Machine-learning estimates, not calculations

Calculations on Re on B's site next to S on N's site in bulk hexagonal BN with ML-estimated HSE06 (remark: shallow levels aren't counted) yield a transition level above valence band (+2/+1) of 1.67 eV. Calculations on the 1NN complex of C on the O sublattice with the F-on-O substitution in rutile SnO2 (P42/mnm) with surrogate HSE06 (remark: shallow levels aren't counted) yield an energy of the +7/+5 transition above the valence band top of 0.83 eV. Calculations on one Mn atom in an interstitial position immediately neighbouring interstitial Fe in diamond cubic Si (Fd-3m) with ML-predicted HSE06 (remark: shallow levels aren't counted) yield a +2/+1 level, VBM-referenced of 0.34 eV. With ML-predicted HSE06, we obtain for substitutional Ga on the Mg sublattice paired with Hf in place of one Mg atom in MgO (Fm-3m) (remark: shallow levels aren't counted) a +1/0 level relative to the VBM of 5.68 eV. With ML-predicted HSE06, we obtain for a complex of the Zr-on-Hf substitution and a single Cd atom replacing Hf at nearest-neighbour separation in monoclinic HfO2 (P21/c) (remark: shallow levels aren't counted) a +1/0 ionization level above the VBM of 0.37 eV. Calculations on the W_C substitutional defect and the Ge-on-C substitution on neighbouring sites in diamond with surrogate HSE06 (remark: shallow levels aren't counted) yield a location of ε(+1/0) above the valence band edge of 3.43 eV. Calculations on a vacant Si site beside a Sn_Si substitution in α-quartz SiO2 (P3221) with ML-HSE06 (remark: shallow levels aren't counted) yield a ε(+1/0) above the valence band maximum of 1.02 eV. With ML-HSE06, we obtain for a complex of Sn on the In sublattice and Fe on the Zn sublattice at nearest-neighbour separation in InGaZnO4 (P2/m) (an ordered alloy) (remark: shallow levels aren't counted) a transition level above valence band (+2/+1) of 1.81 eV.